A fitted model's guesses for real and hypothetical materials

glassy La$_{0.57}$Sc$_{0.43}$O$_{1.29}$N$_{0.14}$; ML-r²SCAN (remark: a learned potential made the glass); ε(0): 24.9
glassy (ZnO)$_{0.606}$(SnO$_2$)$_{0.33}$(B$_2$O$_3$)$_{0.064}$; ML-r²SCAN (remark: a learned potential made the glass); ε(0): 13.3
amorphous Ge45Sb14Se23Te18; ML-r²SCAN (remark: a learned potential made the glass); ε(0): 27.6
amorphous Ba78Al16S6 oxide; ML-r²SCAN (remark: a learned potential made the glass); ε(0): 16.3
glassy (TiO$_2$)$_{0.705}$(CaO)$_{0.259}$(Bi$_2$O$_3$)$_{0.036}$; ML-r²SCAN (remark: a learned potential made the glass); ε(0): 25.5
amorphous As16Ge20Te28Se36; ML-r²SCAN (remark: a learned potential made the glass); ε(0): 13.9
glassy Y$_{0.93}$Al$_{0.07}$O$_{0.63}$N$_{0.58}$; ML-r²SCAN (remark: a learned potential made the glass); ε(0): 20.5
glassy (Y$_2$O$_3$)$_{0.29}$(ZrO$_2$)$_{0.49}$(HfO$_2$)$_{0.219}$; ML-r²SCAN (remark: a learned potential made the glass); ε(0): 21.0
glassy Mg$_{0.84}$Hf$_{0.16}$O$_{0.96}$N$_{0.13}$; ML-r²SCAN (remark: a learned potential made the glass); ε(0): 12.4
amorphous B52Al30Si18 oxynitride with 5% N; ML-r²SCAN (remark: a learned potential made the glass); ε(0): 4.68
glassy (Bi$_2$O$_3$)$_{0.538}$(SiO$_2$)$_{0.462}$; ML-r²SCAN (remark: a learned potential made the glass); ε(0): 19.7
glassy (La$_2$O$_3$)$_{0.235}$(ZrO$_2$)$_{0.37}$(TiO$_2$)$_{0.235}$(HfO$_2$)$_{0.16}$; ML-r²SCAN (remark: a learned potential made the glass); ε(0): 23.7
amorphous Si92P8 oxide; ML-r²SCAN (remark: a learned potential made the glass); ε(0): 3.84
amorphous Hf57Ti25Y18 oxide; ML-r²SCAN (remark: a learned potential made the glass); ε(0): 21.2
amorphous Zr60Cu40 oxide; ML-r²SCAN (remark: a learned potential made the glass); ε(0): 21.3
glassy La$_2$O$_3$–Ga$_2$O$_3$ (83 mol% La$_2$O$_3$, 17 mol% Ga$_2$O$_3$); ML-r²SCAN (remark: a learned potential made the glass); ε(0): 24.3
glassy Zr$_{29}$Sb$_{19}$Te$_{22}$Se$_{30}$ (at.%); ML-r²SCAN (remark: a learned potential made the glass); ε(0): 26.3
glassy (MgO)$_{0.773}$(Ta$_2$O$_5$)$_{0.227}$; ML-r²SCAN (remark: a learned potential made the glass); ε(0): 14.5
amorphous Ni74K26 oxide; ML-r²SCAN (remark: a learned potential made the glass); ε(0): 10.4
glassy (HfO$_2$)$_{0.413}$(Al$_2$O$_3$)$_{0.168}$(TiO$_2$)$_{0.297}$(La$_2$O$_3$)$_{0.123}$; ML-r²SCAN (remark: a learned potential made the glass); ε(0): 19.1
glassy (In$_2$O$_3$)$_{0.282}$(HfO$_2$)$_{0.372}$(SnO$_2$)$_{0.269}$(ZnO)$_{0.077}$; ML-r²SCAN (remark: a learned potential made the glass); ε(0): 16.7
amorphous Co79Bi12B9 oxynitride with 5% N; ML-r²SCAN (remark: a learned potential made the glass); ε(0): 14.5
amorphous Ga73Zr15Zn12 oxide; ML-r²SCAN (remark: a learned potential made the glass); ε(0): 13.1
amorphous Pt72Mg28 oxynitride with 55% N; ML-r²SCAN (remark: a learned potential made the glass); ε(0): 16.4
amorphous Hf59Lu23La18 oxide; ML-r²SCAN (remark: a learned potential made the glass); ε(0): 19.1
glassy In$_2$O$_3$–Ta$_2$O$_5$ (84 mol% In$_2$O$_3$, 16 mol% Ta$_2$O$_5$); ML-r²SCAN (remark: a learned potential made the glass); ε(0): 17.8
glassy (In$_2$O$_3$)$_{0.193}$(Ga$_2$O$_3$)$_{0.186}$(CaO)$_{0.345}$(SnO$_2$)$_{0.276}$; ML-r²SCAN (remark: a learned potential made the glass); ε(0): 13.8
amorphous La59Fe41 oxynitride with 13% N; ML-r²SCAN (remark: a learned potential made the glass); ε(0): 22.3
amorphous Si80Co16N4 at 2.113 g/cm³; ML-r²SCAN (remark: a learned potential made the glass); ε(0): 17.3
amorphous Si58Cu25Al17 oxide; ML-r²SCAN (remark: a learned potential made the glass); ε(0): 5.60
amorphous Zr61Zn39 oxide; ML-r²SCAN (remark: a learned potential made the glass); ε(0): 21.0
glassy Ta$_2$O$_5$–SiO$_2$–Al$_2$O$_3$ (64.7 mol% Ta$_2$O$_5$, 31.9 mol% SiO$_2$, 3.4 mol% Al$_2$O$_3$); ML-r²SCAN (remark: a learned potential made the glass); ε(0): 13.7